ML estimates (not calculations):

Crystal  Space group  Method  Intrinsic resistivity at 300 K [μΩ-cm]
cubic OSn₂  No. 225  ML-PBEsol with spin–orbit coupling  29
cubic tetramanganese nitride  No. 221  ML-r2SCAN  43
hexagonal YMgPt  No. 189  ML-r2SCAN  58
cubic ScGa₃  No. 221  ML-PBEsol  11
orthorhombic MgCoB₂  No. 62  ML-r2SCAN  56
hexagonal SrAs₆PdPt₂₀  No. 187  ML-r2SCAN  60
monoclinic Ni₆C₃Au₂  No. 12  ML-r2SCAN  26
In2BiSe  Cmmm  ML-r2SCAN  34